Estimates, from a fitted model

compound | ML-estimated band-gap energy [eV]
Sc2BP3O12: 6.61
Ca4Sb3: 0.88
PrTeF: 1.56
MgTe0.96Se0.04: 3.45
Cd2.94Zn0.06Sb2: 0.38
LiGaSe0.05Te1.95: 2.12
Rb1.7GeHgCu0.3Te4: 0.91
Sr0.5Ca0.5O: 6.12
CsCa2Nb0.9Ta2.1O10: 3.69
RuAgTeS6: 1.26
KAsS6: 2.44
Sb4Pt3S3: 0.73
La2.57Sc0.43Mo4O16F: 3.74
SiC6P2H18Br4: 4.63
Ga1.8Cu0.07S2.93: 2.69
CdLaCsSe3: 2.74
FeS2O6 (P42/mnm, #136): 3.39
Cu2Pb0.97Si0.03O2: 1.78
W0.25Mo0.75Se2: 1.54
Rb4TaCd2Br4Cl9: 3.45
In0.2Ga0.8As0.23P0.77: 2.07
BaLaAgS3: 2.67
YP2.04Nb0.96O9: 4.01
Pr2Ir2S7: 1.16